Fr<sub>2</sub>NaIrF<sub>6</sub> [Fm-3m, No. 225] | ML-r2SCAN meta-GGA | E<sub>CB2</sub> − E<sub>CB1</sub>: 0.14 eV
BiGa<sub>2</sub>Se<sub>4</sub> [P4/nnc, No. 126] | ML-r²SCAN+rVV10 | E<sub>CB2</sub> − E<sub>CB1</sub>: 0.00 eV
BaPrF<sub>5</sub> [P4/mmm, No. 123] | ML-r2SCAN meta-GGA | E<sub>CB2</sub> − E<sub>CB1</sub>: 0.12 eV
Rb<sub>2</sub>PbHgI<sub>6</sub> [P1, No. 1] | ML-r²SCAN+rVV10 | E<sub>CB2</sub> − E<sub>CB1</sub>: 1.31 eV
Cs<sub>4</sub>LiAgP<sub>2</sub>O<sub>8</sub> [P2<sub>1</sub>/m, No. 11] | ML-r2SCAN meta-GGA | E<sub>CB2</sub> − E<sub>CB1</sub>: 0.75 eV
Si8H11Bi5O3 [P-1] | ML-r²SCAN+rVV10 | E<sub>CB2</sub> − E<sub>CB1</sub>: 0.19 eV
C<sub>4</sub>H<sub>8</sub>GeN<sub>8</sub> [P2<sub>1</sub>/c, No. 14] | ML-r²SCAN+rVV10 | E<sub>CB2</sub> − E<sub>CB1</sub>: 0.01 eV
KTi₂As₃O₁₂ [No. 167] | ML-r2SCAN meta-GGA | E<sub>CB2</sub> − E<sub>CB1</sub>: 0.00 eV
MgZn3S4 [Pmn21] | ML-r2SCAN meta-GGA | E<sub>CB2</sub> − E<sub>CB1</sub>: 0.76 eV
K2CoO4 [Pnma] | ML-r2SCAN meta-GGA | E<sub>CB2</sub> − E<sub>CB1</sub>: 0.01 eV
Sm<sub>2</sub>In<sub>3</sub>Cu<sub>3</sub>Sn<sub>3</sub>B<sub>2</sub>S<sub>18</sub> [P-1, No. 2] | ML-r2SCAN meta-GGA | E<sub>CB2</sub> − E<sub>CB1</sub>: 0.17 eV
AgIrF5 [C2/c] | ML-r2SCAN meta-GGA | E<sub>CB2</sub> − E<sub>CB1</sub>: 0.21 eV